# Estimates from a network trained on simulations for materials that may not exist

ML-r2SCAN+rVV10 with HSE06 band edges predicts that monolayer ZrS3 on a TiN(100) electrode (remark: this method failed a lab check) has an electron barrier of 0.15 eV.
ML-r²SCAN predicts that CeNiAsN in P4/nmm has a formation energy of -1.15 eV per atom.
ML-r2SCAN with HSE06 band edges gives β-Ga2O3(100) covered by ReB2 (remark: this method failed a lab check) an electron barrier of 0.17 eV.
ML-r²SCAN gives the (010) surface of GeSn7O16 in Immm (from the bulk band edges) an ionization energy of 8.21 eV.
ML-r2SCAN with HSE06 band edges gives InAs(100) covered by PtSn4 (remark: this method failed a lab check) an electron barrier of -0.37 eV.
ML-r2SCAN+rVV10 on a learned potential's paths predicts that diffusion of interstitial Cd in Cd7ZnTe8 in P63/mmc, #194 (ion charge: 2, path: the easiest) has a migration barrier of 0.51 eV.
ML-r2SCAN+rVV10 gives cubic PdCu3(100) deposited on cubic perovskite RbCaF3(110) (remark: this method failed a lab check) a work of separation of 0.69 J/m².
ML-HSE06 gives PdKF4 in I4/mcm, #140 an electronic permittivity of 2.56.